# ML estimates for real and hypothetical materials (not first-principles results)

With ML-DFT (r2SCAN), we obtain for a neutral N vacancy in Li2TiN2 (space group P-3m1) (N-rich) a formation energy of 3.2 eV. With ML-r2SCAN+U and HSE06, we obtain for TlCrO3 (space group Pnma, no. 62) a static dielectric constant of 22. With ML-r2SCAN+U, we obtain for MnTi2O6 (space group C2/m, no. 12) a hole mass of 2.4 m_e. Calculations on antisite Te on the Zn sublattice (Te_Zn) in ordered Cd0.5Zn0.5Te (space group Pna21, no. 33) with ML-hybrid DFT (HSE06) (remark: further charges may be stable) yield a transition level above valence band (+1/0) of 0.4 eV. With ML-DFT (r2SCAN), we obtain for mercury thiogallate (space group I-4, no. 82) an electronic permittivity by r2SCAN of 6.0. Calculations on amorphous Al0.7B0.2Si0.1O0.62N0.62 with ML-r2SCAN with HSE06's shift (remark: a learned potential made the glass; this method failed a lab check) yield an estimated Tauc gap of 4.7 eV. With ML-DFT (r2SCAN), we obtain for MgBeCu4Sn2O6 (space group C2/c, no. 15) a static dielectric constant of 13. Calculations on Cs2ThS3 (space group C2/m) with ML-r2SCAN+rVV10 (remark: without LO-TO splitting) yield a highest zone-center phonon of 286 cm⁻¹.